These calculated values have been blurred a little, so none is exact.

The approximate hybrid DFT (HSE06) E_CBM - E(2+/+) for the complex formed by a substitutional Be impurity at the Ga site and a substitutional Be impurity at the Ga site in beta-gallium(III) oxide (remark: the host may rearrange around Be_Ga–Be_Ga(+2); the host may rearrange around Be_Ga–Be_Ga(+1)) is 3.43 eV.
The energy of segregation from the silicon interior to the interface that approximate DFT (r2SCAN) assigns to C in place of Ge or Si at the interface of Ge on Si(111) (0.65×10¹⁴ per cm²) is about 0.0 eV.
Using approximate r2SCAN+rVV10 with HSE06 band edges, we find that the valence band step from WSe2 to MgCl2 for the MgCl2(0001)/WSe2(0001) heterointerface is about -4.1 eV.
Next is a GeH/MoSSe heterobilayer, where approximate r2SCAN+rVV10 with HSE06 band edges puts the conduction band step from MoSSe to GeH at about 0.53 eV.
For the segregation energy normalised per defect of a (10-14) ruthenium grain boundary (form 2) containing an interstitial sulfur impurity at position 3, approximate r2SCAN (VASP, on a learned potential's structure, cutoff ev: 450, mesh ang: 32, semicore: True) yields about -2.8 eV.
